Estimated by a model fitted to DFT

ML-DFT-HSE06 predicts that Y incorporated on the Hf sublattice neighboring Co in an interstitial position in monoclinic HfO2 (remark: shallow levels aren't counted) has an E_CBM - E(2−/−) of 0.39 eV.
ML-estimated DFT-HSE06 predicts that F incorporated on the N sublattice neighboring Nb incorporated on the Ga sublattice in wurtzite GaN (remark: shallow levels aren't counted) has an E_CBM - E(3+/4+) of 2.06 eV.
ML-predicted DFT-HSE06 predicts that Ba on Al's site next to Se on O's site in alpha-Al2O3 in R-3c (remark: shallow levels aren't counted) has an E_CBM - E(2+/3+) of 7.08 eV.
ML-estimated DFT-HSE06 gives O on the Ti site neighboring Ti on the O site in rutile O2Ti (remark: shallow levels aren't counted) an E_CBM - E(−/0) of 0.34 eV.
ML-estimated DFT-HSE06 predicts that Si incorporated on the O sublattice neighboring H in an interstitial position in beta-Ga2O3 in C2/m, no. 12 (remark: shallow levels aren't counted) has an E_CBM - E(+/3+) of 2 eV.
ML-estimated DFT-HSE06 predicts that Cr in an interstitial position neighboring F in an interstitial position in alpha-quartz O2Si in P3_221, no. 154 (remark: shallow levels aren't counted) has an E_CBM - E(0/+) of 3.94 eV.
estimated DFT-HSE06 predicts that Ti incorporated on the Zr sublattice neighboring W incorporated on the Zr sublattice in monoclinic O2Zr in P2_1/c, no. 14 (remark: shallow levels aren't counted) has an E_CBM - E(−/0) of 1.41 eV.
estimated DFT-HSE06 gives interstitial Be next to interstitial N in 3C-SiC in F-43m (remark: shallow levels aren't counted) an E_CBM - E(+/2+) of 2.16 eV.